Calculated results with some random noise added

cubic yttrium(III) oxide [Ia-3], fluorine-vacancy pair (F_O–V_O) by approximate HSE06 (remark: F_O–v_O(-1) has rearranged away from the named sites) => transition level above valence band (-1/-2) 5.97 eV
zinc blende cadmium(II) telluride [F-43m], gallium-indium pair (Ga_Cd–In_Cd) by approximate HSE06 => transition level above valence band (+2/0) 1 eV